Estimates from a network trained on simulations for known or invented materials (not first-principles results):

* Ir₆Ga₁₇CuO₃₆ [P1]: ML-DFT (r2SCAN) formation energy from the elements -1.7 eV per atom
* CaMgScRu [Imm2]: ML-DFT (r2SCAN) ωp 3.5 eV
* ThZn₄Lu₂O₄S₅ [C2]: ML-hybrid DFT (HSE06) (remark: without LO-TO splitting) top zone-centre optical mode 611 1/cm
* AlFeCrNb metallic glass (atomic ratio Al:Fe:Cr:Nb = 37:37:13:13): ML-DFT (r2SCAN) (remark: a learned potential made the glass) formation energy per atom (E_form) 0.0 eV per atom
* BiNiMo₂ [I4/mmm]: ML-DFT (r2SCAN) predicted band gap Eg 0.0 eV
* a-Sc–Al–Si–O (15.2 at.% Sc, 12.5 at.% Al, 10.2 at.% Si and 62 at.% O): ML-DFT (r2SCAN) (remark: a learned potential made the glass) predicted electronic gap counting tail states 4.2 eV
* LaC₂ contact on AlP(001): ML-r²SCAN with HSE06 band edges (remark: this method failed a lab check) electron injection barrier 0.4 eV
* V4Mo3Ta [R-3m], (10-17) surface: ML-DFT (r2SCAN) surface energy σ 3.0 J/m^2
* Ga₄In₃AlSb₁₆ [C2/m]: ML-r²SCAN+rVV10 formation energy from the elements -0.1 eV per atom
* Na2GeI2Br2 [Cmmm]: ML-r²SCAN+U+rVV10 formation energy from the elements -1.1 eV per atom
* Ga₂₅K₉As₂₀ [Ibam]: ML-DFT (r2SCAN) formation energy from the elements -0.5 eV per atom
* Hf₃Sc₂Be₃O₁₂ [Ia3̄d]: ML-hybrid DFT (HSE06) high-frequency dielectric constant 3.9
* Mg₂GeO₄(111)/Ca₃SnO(100) heterojunction: ML-r²SCAN+rVV10 with HSE06 band edges valence band offset ΔEv (positive if lower in Ca₃SnO) -4.9 eV
* Zn2TcWO6 [P1]: ML-G0W0 with spin-orbit coupling predicted band gap Eg 1.6 eV
* InGaAs (In fraction 0.9375)/In₀.₃₇₅Ga₀.₆₂₅As₀.₀₆₂₅Sb₀.₉₃₇₅ (substrate: InP(110)): ML-HSE06+SOC (remark: this method failed a lab check) conduction band offset ΔEc (positive if lower in In₀.₉₃₇₅Ga₀.₀₆₂₅As) 0.6 eV
* ScNi₂Ga contact on ZnSe(110): ML-DFT (r2SCAN) interfacial energy γ -0.4 J/m^2
* a-GaGeTe (atomic ratio Ga:Ge:Te = 13:4:83): an ML model of a learned potential density ρ 5.5 g/cm³
* VMg₂N₃ [Cmc2₁], S substituting for N, growth conditions most conducive to defect formation: ML-r²SCAN with HSE06 band edges (remark: further charges may be stable) formation energy ΔEf with the Fermi level at the center of the bandgap 1.2 eV
* Fe(110) on RhSi(110) (FeSi structure): ML-r²SCAN+rVV10 (remark: this method failed a lab check) work of separation 3.9 J/m^2
* ZrMgPdCu [F-43m]: ML-DFT (r2SCAN) predicted band gap Eg 0.0 eV
* Fm-3m LaS(100) on Pbcn CaB2O4(001): ML-r²SCAN+rVV10 (remark: this method failed a lab check) work of separation 0.5 J/m^2
* La2WO6 [P212121]: ML-DFT (r2SCAN) (remark: without LO-TO splitting) top zone-centre optical mode 839 1/cm
* Ac₆GaFe₈Si₆Pd₃ [P4mm]: ML-DFT (r2SCAN) formation energy from the elements -0.5 eV per atom
* amorphous Be0.8Y0.2O1.1 on Ge: ML-r²SCAN with hybrid band edges (remark: a learned potential made the glass; this method failed a lab check) conduction band offset ΔEc (positive if lower in Ge) 3.5 eV
* P21/c TaON(100) on Ia-3 Sc2O3(100): ML-r²SCAN+rVV10 with HSE06 band edges valence band offset ΔEv (positive if lower in Sc₂O₃) 0.6 eV
* a-P–Zr–O (20.4 at.% P, 9.6 at.% Zr and 70.1 at.% O): ML-r²SCAN with HSE06's shift (remark: a learned potential made the glass; this method failed a lab check) predicted optical band gap Eg from the Tauc plot 5.8 eV
* ZnRhNb₁₄ [Cmmm]: ML-DFT (r2SCAN) room-temperature resistivity 32 μΩ-cm
* Ga₂CuLiTe₄ [I4̄], neutral vacant Te site, Te-rich limit: ML-DFT (r2SCAN) formation enthalpy 2.6 eV
* As₄H₈MnO₇ [P1̄]: ML-r²SCAN+U+rVV10 average electron effective mass 2.5 m0
* RbLaO₈Cr₂ [P2₁/c]: ML-DFT (r2SCAN) shear modulus μ 16 GPa
* Sr₂TiO₄(110)/B(011̄2) heterojunction: ML-r²SCAN+rVV10 with HSE06 band edges valence band offset ΔEv (positive if lower in B) -3.1 eV
* Cu₂ZnSiSe₄ (copper zinc silicon selenide) [I4̄2m], S interstitial: an ML model of the study of a defect (r²SCAN, against HSE06's band edges) (remark: further charges may be stable) defect formation energy at mid-gap under the most favorable growth conditions 2.8 eV